Estimates, from a fitted model

Columns: ML-estimated mean atomic volume [Å³/atom]; ML-estimated highest phonon frequency [cm^-1]; ML-estimated thermal conductivity [W/(m K)]
PtAg$_{2}$Si$_{3}$O$_{9}$ = 12.4 1034 2.35
Ca$_{0.3}$Ba$_{0.7}$P$_{2}$H$_{12}$C$_{6}$O$_{14}$ = 10.5 2955 2.05
TmAs$_{3}$O$_{9}$ = 13.4 987 4.01
RhZnBa$_{3}$O$_{6}$ [R$\bar{3}$c] = 15.4 618 1.48
H$_{2}$HgSe$_{2}$O$_{6}$ = 13.2 1686 1.04
Fe1.8639Al0.0981P0.0228O3 = 10.2 722 8.0
H$_{2}$N$_{3}$Ni$_{2}$ORbSe$_{3}$ = 17.9 2057 1.80
AlBaF4 = 15.2 589 1.96
Eu$_{2}$PPd$_{2}$ = 22 231 5.1
Sr$_{3}$BiV$_{3}$Se$_{12}$ = 26 347 0.63
Nb$_{3}$As$_{2}$ [P4/m] = 17.3 302 6.8
Mg$_{2}$Al$_{0.15}$Ga$_{0.85}$ = 20 303 31.3
ZnTl$_{2}$Y$_{4}$C$_{4}$ = 18.1 818 11.3
AgBeP = 14.3 502 4.10
Ho$_{4}$GeN$_{3}$ = 16.4 420 14.9
PbH$_{6}$C$_{2}$SNCl = 12.8 3026 1.01